Output of a DFT surrogate for known or invented materials (not calculations).

| Crystal | Symmetry | System | Method | Remark | Result |
|---|---|---|---|---|---|
| interface of Zn0.4375Mg0.5625S0.5625Te0.4375 with In0.4375Ga0.5625As0.8125Sb0.1875 grown on InP(001) | - | - | ML-HSE06 + SOC | this method failed a lab check | electron barrier from Zn0.4375Mg0.5625S0.5625Te0.4375 into In0.4375Ga0.5625As0.8125Sb0.1875 -1.02 eV |
| amorphous Co0.55B0.27Fe0.18 | - | - | ML-DFT (r2SCAN) | a learned potential made the glass | mass density 7.94 g/cm³ |
| AlIr2La2 | P4/n, no. 85 | - | ML-r²SCAN+rVV10 | - | ΔHf -0.83 eV/atom |
| GaCdPS | Pca21, no. 29 | - | ML-r²SCAN+rVV10 | - | ΔHf -0.62 eV/atom |
| Ca2AgSi | Fm-3m | (321) surface | ML-r²SCAN+rVV10 | - | work function Φ 2.89 eV |
| amorphous Zr0.48Si0.4H0.12 (2.591 g/cc) | - | - | ML-DFT (r2SCAN) | a learned potential made the glass | static relative permittivity 17.7 |
| Sb(0001)–1L BiOBr interface | - | - | ML-r²SCAN+rVV10 with HSE06 band edges | this method failed a lab check | Schottky barrier to the conduction band -0.19 eV |
| vanadium monotelluride | Pa-3, no. 205 | (210)-oriented surface | ML-r²SCAN+rVV10 | - | surface energy 0.94 J/m² |
| interface of In0.875Al0.125Sb with In0.375Al0.625As0.5Sb0.5 grown on InSb(001) | - | - | ML-HSE06 + SOC | this method failed a lab check | electron barrier from In0.875Al0.125Sb into In0.375Al0.625As0.5Sb0.5 0.04 eV |
| tetragonal CuInTe2(110) with a hexagonal BaNiO3(10-10) overlayer | - | - | ML-r²SCAN+rVV10 | this method failed a lab check | ideal work of separation 0.50 J/m² |
| Ag(111) on top of LaOBr(001) (matlockite type) | - | - | ML-r²SCAN+rVV10 | this method failed a lab check | ideal work of separation 0.36 J/m² |
| Zr8C5O4 | Pnma | Zr and C on each other's sites, charge: 0 | ML-DFT (r2SCAN) | - | site-exchange energy for two neighboring atoms 8.88 eV |
| amorphous Al0.55Ta0.3Nb0.07Si0.08O1.91 | - | - | ML-r²SCAN+rVV10 | a learned potential made the glass | mass density 5.00 g/cm³ |
| BaLa2ZnO5 | I4/mcm | Al on Zn's site, in the growth that favours it most | ML-r²SCAN with HSE06 band edges | further charges may be stable | E_form (EF at midgap) -0.39 eV |
| W3Mn2N5 | P-6m2, no. 187 | (10-12)-oriented surface | ML-DFT (r2SCAN) | - | work function Φ 4.31 eV |
| AuAl5Si4 | P3 | - | ML-DFT (r2SCAN) | - | ΔHf -0.01 eV/atom |
| Hf(0001) on top of LaGaO3(120) (orthorhombic perovskite type) | - | - | ML-r²SCAN+rVV10 | this method failed a lab check | ideal work of separation 2.98 J/m² |
| MgMn3Si14Ru9Rh | P1, no. 1 | (221)-oriented surface | ML-DFT (r2SCAN) | - | surface energy 1.79 J/m² |
| amorphous As16Si15Te62Se7 | - | - | ML-r²SCAN+D3 | a learned potential made the glass | formation energy per atom 0.04 eV/atom |
| amorphous Bi0.66Ta0.34 (2.448 g/cc) | - | - | ML-DFT (r2SCAN) | a learned potential made the glass | static relative permittivity 22.2 |
| TaS2–1L α-In2Se3 (octahedral In down) interface | - | - | ML-r²SCAN+rVV10 | - | work of separation without relaxation 0.26 J/m² |
| Sn2HfCu2S6 | P-31m, no. 162 | - | ML-hybrid DFT (HSE06) | - | estimated band gap 0.88 eV |
| NiAs3 | P1, no. 1 | - | ML-r²SCAN+rVV10 | - | ΔHf -0.16 eV/atom |
| interface of Ge with ZnS0.1875Se0.8125 grown on In0.25Al0.75As(110) | - | - | ML-HSE06 + SOC | this method failed a lab check | hole barrier from Ge into ZnS0.1875Se0.8125 1.59 eV |
| GaRh2 | Pmma, no. 51 | (610)-oriented surface | an ML model of the study of adsorption in HSE06 (starting from r²SCAN's structures) | - | HSE06 adsorption energy of CO -2.24 eV |
| Sn(100) on top of La2SiO5(100) (X1 oxyorthosilicate type) | - | - | ML-r²SCAN+rVV10 with HSE06 band edges | - | Schottky barrier to the conduction band 2.58 eV |
| Ag2GeSiSe4 | Pmn21, no. 31 | carriers: holes | ML-HSE06 with spin-orbit coupling where it matters, averaged at 300 K, over all directions | - | average hole effective mass (HSE06) 0.64 m₀ |
| Os2Pd4LiH13 | P63/mmc, no. 194 | - | ML-DFT (r2SCAN) | - | bulk modulus B0 109 GPa |
| Sr2MgTeO6 | C2/m | Li on Mg's site, in the growth that favours it most | ML-r²SCAN with HSE06 band edges | further charges may be stable | E_form (EF at midgap) -0.29 eV |
| V2NiCu2O8 | C2/m, no. 12 | - | ML-DFT (r2SCAN) | without LO-TO splitting | ω_max(Γ) 905 1/cm |
| NaRb2K9Cs12F24 | R-3m, no. 166 | - | ML-r²SCAN+rVV10 | - | hole effective mass 5.0 m₀ |
| Mg2GeS3 | Imm2 | interstitial Mg | ML-r²SCAN with HSE06 band edges | further charges may be stable | trap level Et − Ev (+1/0) 1.59 eV |